To the reader: each result here is what a machine-learned model estimates the named functional would give, not a calculation or measurement. Some random noise has been added.

For an interstitial Au atom immediately neighbouring the As-on-Si substitution in α-quartz SiO2 (remark: all defects neutral), the estimated HSE06 defect-pair binding energy is 3.8 eV.
Estimated r2SCAN puts the work of separation for the Pb(001)/MnP-type NiSi(111) interface after the addition of O at an areal density of 9.7 nm^-2 (remark: not checked against measurements) at 0.1 J/m2.
With exchange and correlation described by estimated r2SCAN+rVV10, the relaxed separation energy per unit area for Rh(111)/Ta-ended tungsten carbide-type TaN(0001) with an amount of B equivalent to 2/3 ML between film and substrate (remark: this method has passed no lab check, and failed one on pairs that react) is about 6.1 J/m².
For Mg occupying one Si site at the HfNi2Si2 (relaxed from COD 1539240)/Si(111) interface (remark: an idealized interface), estimated r2SCAN gives the segregation energy per dopant atom as about -2.72 eV.
Estimated HSE06 predicts the total complex binding energy (summed formation energies of the neutral constituents minus that of the neutral cluster) for a monovacancy with one Al and one Sb substituted in its first shell in silicon to be 3.4 eV.
As for the nearest-neighbour pair of the Te_C substitutional defect and the Cr_Si substitutional defect in 3C-SiC, the complex binding energy (sum of the two neutral formation energies minus that of the neutral pair) with estimated HSE06 comes out at 2.5 eV.
The best-site segregation energy for amorphous Al0.6Nd0.4O1.5 on Si(001) with the Ni_i defect at the interface (remark: an idealized interface; a learned potential made the glass), according to estimated r2SCAN, is -0.1 eV.
System: the Ta(110)-on-C-ended Ti3AlC(111) (antiperovskite structure) interface carrying 1.4e15 Cl atoms per square centimetre (remark: not checked against measurements); functional: estimated r2SCAN; work of adhesion (energy per area to part the interface into relaxed surfaces, leaving the impurity where the energy is lower): 2.43 J/m2.
When interstitial Ni at the boundary between Si(110) and a film of Ca (fcc) (remark: an idealized interface) is treated with estimated r2SCAN, the segregation energy per atom (most stable interface position minus a position inside the semiconductor) is -1.3 eV.
For the interface segregation energy (referenced to the dopant inside the semiconductor, negative if the best interface site attracts it) for the Cu interstitial at the Si(111) face beneath a layer of Pd5B2 (remark: an idealized interface), the estimated r2SCAN value is -1.6 eV.
Note on interstitial Mn located at the SiGe(110)/YB12 boundary (remark: an idealized interface): minimum segregation energy (interface minus semiconductor interior, at the most favourable site) with estimated r2SCAN is about -2.4 eV.
Estimated r2SCAN+rVV10 | a film of Zr(0001) on Hf-ended aluminium diboride-type HfB2(0001) with Zr at 0.57 monolayer coverage at the interface (remark: this method has passed no lab check, and failed one on pairs that react) | relaxed adhesion energy (work per area to split the interface, minimized over which surface keeps the impurity) | about 4.0 J/m2
With estimated HSE06, the pair dissociation energy (energy needed to split the neutral pair into isolated neutral defects) for a pair of adjacent defects in SiGe (F-43m) comprising Na substituting for Si and C on the Ge sublattice is 1.62 eV.
The table lists the estimated HSE06 binding energy (drop in energy from two distant neutral defects to one neutral pair) for substitutional Nb on the Ge site adjacent to one O atom in place of a host Ge atom in Ge as 2.9 eV.
